The numbers that follow are not calculations or measurements: all are machine-learned estimates of what the specified method would give. Some random noise has been added.

The value we adopt for the estimated HSE06 hybrid DFT pairing energy for neutral defects (energy cost of separating the pair) of a cadmium–boron defect pair (Cd_Si–B_i) in diamond cubic Si is 2.6 eV.
The estimated HSE06 hybrid DFT data give the binding energy (positive if they attract) (between neutral defects) for C-site Br neighboring Si-site Sr in 4H-silicon carbide (P6_3mc, #186) as 3.9 eV.
As for In0.8Nb0.2O1.7 on Si(001) with interstitial Li at the interface (remark: an idealized interface; a learned potential made the glass), the dopant segregation energy (best interface site relative to the semiconductor interior, negative if the interface is preferred) with estimated r2SCAN meta-GGA comes out at -2.2 eV.
For Se at a site normally held by Si at the interface of Ta0.7La0.3O2.2 on Si(001) (remark: an idealized interface; a learned potential made the glass), we find the estimated r2SCAN meta-GGA interface segregation energy (referenced to the dopant inside the semiconductor, negative if the best interface site attracts it) to be about -1.0 eV.
The estimated HSE06 hybrid DFT prediction for the E<sub>b</sub> for neutral pair from neutral constituents (> 0 is attractive) of a defect pair of substitutional Sn and an interstitial Ta atom in diamond cubic Si (Fd-3m) is about 0.23 eV.
Modelling a defect pair of O in an interstitial position and Ru in an interstitial position in Ge with estimated HSE06 hybrid DFT, one finds that the pair binding energy (neutral defects, positive if bound) is 0.7 eV.
System: the MgInV cluster in diamond-cubic Ge (Fd-3m); functional: estimated HSE06 hybrid DFT; total neutral-cluster binding energy: about 2.5 eV.
Estimated r2SCAN+rVV10 work of adhesion (energy per area to part the interface into relaxed surfaces, leaving the impurity where the energy is lower) for a layer of Ce(001) on a substrate of anti-CdI2-structured Ta2C(01-11) with 4.8e14 Zr atoms per square centimetre sandwiched between them (remark: this method has passed no lab check, and failed one on pairs that react): 3.12 J/m².
